# ML estimates for possibly hypothetical materials (not calculations)

ThNi₂As(10-11) slab (P6₃/mmc) | ML-r2SCAN | surface energy 1.4 J m⁻²